Task: estimate the ML-DFT (r2SCAN) result for the (101) facet of Bi2GaNb5 [I4/mcm].
Answer: r²SCAN adsorption energy of CO -2.93 eV

Task: estimate the ML model of the study of adsorption in HSE06+D4 (starting from r2SCAN's structures) result for the (101) facet of SnTi5Sb2 [I4/mcm].
Answer: E_ads(N) from HSE06+D4 -3.24 eV

Task: estimate the ML model of the study of adsorption in HSE06 (starting from r2SCAN's structures) result for the (001) facet of WScO4F [C2/m].
Answer: energy of adsorption of H2O from the Heyd–Scuseria–Ernzerhof (HSE06) functional -0.86 eV

Task: estimate the ML-DFT (r2SCAN) result for the (001) surface of La6RhPd5 [Immm].
Answer: E_ad of N using r²SCAN -1.27 eV

Task: estimate the ML-RPBE result for the (11-21) facet of SnCu2 [P-62m].
Answer: RPBE-calculated hydrogen adsorption energy ΔE_H* -0.07 eV

Q: What does ML-RPBE give for the (101) facet of PdNiHo2 [P21]?
A: The RPBE-calculated hydrogen adsorption energy ΔE_H* is -0.61 eV.

Task: estimate the ML-DFT (r2SCAN) result for the (21-31) facet of In6Ir21MgN7 [R-3].
Answer: r²SCAN adsorption energy of HCOO -1.91 eV

Task: estimate the ML-RPBE result for the (211) facet of Mn2YGe2 [I4/mmm].
Answer: RPBE-calculated sulfur adsorption energy ΔE_S* -1.69 eV

Q: What does an ML model of the study of adsorption in HSE06+D4 (starting from r2SCAN+rVV10's structures) give for the (0001) surface of AlGeTe [R-3m]?
A: The energy of adsorption of CO from the D4-corrected HSE06 hybrid functional is -0.05 eV.

Q: What does ML-DFT (r2SCAN) give for the (105) facet of Fe2MgP2 [I4/mmm]?
A: The E_ad of C using r²SCAN is 2.74 eV.

Q: What does ML-RPBE give for the (10-11) surface of TiGa2 [P6/mmm]?
A: The ΔE_CO* (RPBE) is -1.09 eV.

Q: What does an ML model of the study of adsorption in HSE06+D4 (starting from r2SCAN's structures) give for the (100) facet of Sc2RbTe4 [Fd-3m]?
A: The E_ads(F) from HSE06+D4 is -0.65 eV.

Task: estimate the ML model of the study of adsorption in HSE06 (starting from r2SCAN's structures) result for the (010) facet of ZnMg2O3 [Immm].
Answer: adsorption energy E_ads of H at the HSE06 level 1.38 eV

Task: estimate the ML-RPBE result for the (101) surface of Y3Sc10Co2N5 [I222].
Answer: RPBE-calculated hydrogen adsorption energy ΔE_H* -1.13 eV

Task: estimate the ML-DFT (r2SCAN) result for the (11-2) facet of In2Tl2PtNa3Ba2 [Pm].
Answer: r²SCAN adsorption energy of NH3 -0.67 eV

Task: estimate the ML-RPBE result for the (110) facet of SSi2 [I4/mmm].
Answer: RPBE-calculated nitrogen adsorption energy ΔE_N* 0.12 eV

Task: estimate the ML model of the study of adsorption in HSE06 (starting from r2SCAN's structures) result for the (10-10) facet of AlZnNd3O7 [P63].
Answer: adsorption energy E_ads of H at the HSE06 level 0.18 eV

Task: estimate the ML-RPBE result for the (0001) facet of Ga2Pt3 [P63/mmc].
Answer: ΔE_CH3* (RPBE) 0.83 eV

Task: estimate the ML-RPBE result for the (11-20) facet of IrFe8Zr3 [R3m].
Answer: ΔE_CO* (RPBE) -2.03 eV

Q: What does ML-RPBE give for the (010) surface of Sc5Ge4 [Cmce]?
A: The RPBE-calculated hydrogen adsorption energy ΔE_H* is -0.37 eV.

Task: estimate the ML-RPBE result for the (102) facet of LaKSi [P4/nmm].
Answer: RPBE-calculated hydrogen adsorption energy ΔE_H* -0.32 eV

Q: What does ML-DFT (r2SCAN) give for the (113) surface of Rh4Si [P4/nmm]?
A: The E_ad of H using r²SCAN is -0.75 eV.

Q: What does ML-DFT (r2SCAN) give for the (121) facet of InAg2Ti2 [P4/m]?
A: The E_ad of H using r²SCAN is -0.86 eV.

Q: What does an ML model of the study of adsorption in HSE06 (starting from r2SCAN's structures) give for the (10-10) facet of Ti3LiTe6 [P-3m1]?
A: The energy of adsorption of OH from the Heyd–Scuseria–Ernzerhof (HSE06) functional is -1.22 eV.